Machine-learning estimates for possibly hypothetical materials:

We ran an ML model of a dielectric-dependent hybrid with spin–orbit coupling on NaSbO3/KTa0.5Nb0.5O3 on SrZrO3(001) (remark: this method failed a lab check) and found that its conduction band discontinuity ΔE_c (positive if higher in KTa0.5Nb0.5O3) is 1.05 eV.

When tellurium diffusing interstitially in cubic Cd7BeTe8 [No. 216] (path: the easiest) is calculated with ML-HSE06 on a learned potential's paths, the migration barrier E_m is 0.24 eV.

When tetragonal HfO2 (100) on monoclinic Ga2O3 (100) is calculated with ML-r2SCAN+rVV10 with HSE06 band edges, the valence band discontinuity ΔE_v (positive if higher in HfO2) is 0.27 eV.

When monolayer MoSi2N4 on VS2 is calculated with ML-r2SCAN+rVV10 with HSE06 band edges (remark: this method failed a lab check), the E_c − E_F at the interface is 1.86 eV.